Learned estimates of DFT results for materials that may not exist.

We ran ML-HSE06 on Mg14Ti7Zn2PbO32 (P2/m) and found that its estimated E_gap is 3.87 eV. We ran ML-HSE06 on ZnAl2MoO6 (Amm2) and found that its estimated E_gap is 2.32 eV. When Y3AgIn2Se8 (Cmc21) is calculated with ML-HSE06, the estimated E_gap is 1.78 eV. We ran ML-HSE06 on Gd2LaI2 (R-3m) and found that its estimated E_gap is 0.00 eV. When CsBi2NbO6 (Cc) is calculated with ML-G0W0 with spin-orbit coupling, the estimated E_gap is 3.90 eV. We ran ML-HSE06 on LiSc2SbO6 (R3) and found that its estimated E_gap is 5.68 eV. When Mg9Cd3In6Te2Se19 (Cc) is calculated with ML-HSE06, the estimated E_gap is 2.08 eV. We ran ML-HSE06 on YSc3Hg4PoTe9 (P21/c) and found that its estimated E_gap is 1.10 eV. We ran ML-HSE06 on CrCOF4 (C2/m) and found that its estimated E_gap is 4.00 eV. When Ba18La8Sb9Cl11O6 (P-4m2) is calculated with ML-HSE06, the estimated E_gap is 0.00 eV. We ran ML-HSE06 on SrAl2As2O7 (R-3c) and found that its estimated E_gap is 5.68 eV. When Ga8TeO12Se2 (Pm) is calculated with ML-HSE06+D3, the estimated E_gap is 2.99 eV.